Estimated by a model fitted to DFT

tetragonal BaTiO3(110) on orthorhombic Bi2GeO5(110) | ML-r2SCAN+rVV10 | work of separation: 1.32 J/m2
orthorhombic BaAu2P4(001) on orthorhombic Na2PtO2(001) | ML-r2SCAN+rVV10 | work of separation: 0.71 J/m2
PbFCl-type NdOCl(001) on cubic Ge(111) | ML-r2SCAN+rVV10 | work of separation: 0.38 J/m2
Fm-3m Co(100) on I4/mcm Nb5Si3(100) | ML-r2SCAN+rVV10 | work of separation: 4.71 J/m2
cubic Laves phase HfMo2(100) on orthorhombic CoAsS(010) | ML-r2SCAN+rVV10 (remark: this method failed a lab check: work of separation) | work of separation: 3.62 J/m2
cubic HfW2(111) on orthorhombic Si2CN4(100) | ML-r2SCAN+rVV10 (remark: this method failed a lab check: work of separation) | work of separation: 2.76 J/m2
cubic RhSi(111) on tetragonal LuPO4(100) | ML-r2SCAN+rVV10 (remark: this method failed a lab check: work of separation) | work of separation: 0.77 J/m2
tetragonal CuAu(001) on CsCl-type PrCd(100) | ML-r2SCAN+rVV10 | work of separation: 2.99 J/m2
Fm-3m NaCl(110) on R-3m RbLaSe2(10-14) | ML-r2SCAN+rVV10 | work of separation: 0.34 J/m2
P-3m1 SiTe2(10-10) on Cmcm HfTe5(010) | ML-r2SCAN+rVV10 | work of separation: 0.2 J/m2
enargite Cu3AsS4(010) on tetragonal ZrO2(101) | ML-r2SCAN+rVV10 | work of separation: 0.78 J/m2
tetragonal Ti3Ge(110) on antifluorite K2S(110) | ML-r2SCAN+rVV10 (remark: this method failed a lab check: work of separation) | work of separation: 1.03 J/m2
Pmc21 AlGaN2(010) [wurtzite (10-10)] on I41/a BaAu2O4(100) | ML-r2SCAN+rVV10 | work of separation: 2.09 J/m2
L12 VIr3(111) on tetragonal V8N(100) | ML-r2SCAN+rVV10 | work of separation: 5.99 J/m2
R-3 BaSnF6(10-10) on Fm-3m KI(100) | ML-r2SCAN+rVV10 | work of separation: 0.29 J/m2
Cu3Au(111) in contact with YPO4(100) | ML-r2SCAN+rVV10 (remark: this method failed a lab check: a work of adhesion's change between two substrates) | work of separation: 0.73 J/m2